Properties predicted by machine learning for known or invented materials (not first-principles results)

| formula | symmetry | method | result |
|---|---|---|---|
| MgAg$_{4}$Rh$_{2}$ | I4/mmm | ML-DFT (r2SCAN) | reflectance (550 nm) 56 % |
| NaYTiO$_{4}$ | Pnma | ML-DFT (r2SCAN) | longitudinal sound speed 6.6 km/s |
| Re$_{10}$H$_{18}$CaCl$_{2}$N$_{2}$O$_{4}$ | P2$_{1}$/c | ML-r2SCAN+rVV10 | bulk over shear modulus 2.2 |
| Pt$_{3}$Rh$_{2}$ | R$\bar{3}$ | ML-DFT (r2SCAN) | density 18 g/cm³ |
| K$_{14}$Ge$_{7}$TeSe$_{21}$ | P$\bar{1}$ | ML-r2SCAN+rVV10 and r2SCAN | mean longitudinal polar phonon 18 meV |
| SrNdGaTcO$_{6}$ | P$\bar{4}$3m | ML-hybrid DFT (HSE06) | volume 12 Å³ per atom |
| SrLa$_{3}$Au$_{2}$ | Pmc2$_{1}$ | ML-DFT (r2SCAN) | cohesive energy with spin-orbit coupling 4.1 eV/atom |
| Fm$\bar{3}$m BaO(100)/Fm$\bar{3}$m HfO$_{2}$(110), lattice match 3 | - | ML-r2SCAN+rVV10 with HSE06 band edges | conduction offset (film less substrate) -1.9 eV |